Properties predicted by machine learning for known or invented materials:

[ML-r²SCAN with HSE06 band edges] LaAsO4 (space group C2/c), interstitial La, in the growth that favours it most (remark: further charges may be stable): defect formation energy at mid-gap = 4.6 eV